# Values estimated by a neural network for known or invented materials (not first-principles results)

We ran ML-r2SCAN+rVV10 with HSE06 band edges on Ir(100)/1L-HfS₂ (remark: this method failed a lab check) and found that its ΦBn is 0.67 eV.